Output of a DFT surrogate for materials that may not exist:

At the ML-r2SCAN level, NaLiB2C2 in P-6m2, hexagonal shows an incompressibility of 150 GPa.

According to ML-r2SCAN+rVV10, BiBSe in Pnma, orthorhombic has an incompressibility of 33 GPa.

At the ML-r2SCAN level, Li4Zn5Ga2SiAs8 in P-42m shows an incompressibility of 62 GPa.

At the ML-r2SCAN+rVV10 level, Rb2ZrSnTe6 in Fm-3m shows an incompressibility of 40 GPa.

According to ML-r2SCAN+rVV10, Ca3MgSnTe5 in P3m1 has an incompressibility of 42 GPa.

At the ML-r2SCAN+rVV10 level, Sr2CeNpAs4 (strontium cerium neptunium arsenide) in P2/m, monoclinic shows an incompressibility of 61 GPa.

At the ML-r2SCAN+rVV10 level, NaCaAsS4 in Ama2, orthorhombic shows an incompressibility of 31 GPa.

At the ML-r2SCAN level, BaCaCuF6 (barium calcium copper fluoride) in Imma, orthorhombic shows an incompressibility of 62 GPa.

According to ML-r2SCAN, NaLiF2 (sodium lithium fluoride) in Pnma, orthorhombic has an incompressibility of 51 GPa.

According to ML-r2SCAN, Cd4Zn3O10 (cadmium zinc oxide) in P2_1/c, monoclinic has an incompressibility of 119 GPa.

According to ML-r2SCAN, MgBe3Ga2Si2Ge2N10 in P-1, triclinic has an incompressibility of 202 GPa.

According to ML-r2SCAN, the Ba-Ir-Hg compound BaIr3Hg2 in P6/mmm, hexagonal has an incompressibility of 130 GPa.

According to ML-r2SCAN, Y2MgZr3C6 (yttrium magnesium zirconium carbide) in C2/m, monoclinic has an incompressibility of 161 GPa.

According to ML-r2SCAN, La2Rh2In3Ge (lanthanum rhodium indium germanide) in Cm, monoclinic has an incompressibility of 84 GPa.

At the ML-r2SCAN level, the Nb-V-Ru compound Nb5VRu6 in Immm, orthorhombic shows an incompressibility of 248 GPa.

According to ML-r2SCAN, Ce6GaWS16 (cerium gallium tungsten sulfide) in P4/mmm, tetragonal has an incompressibility of 80 GPa.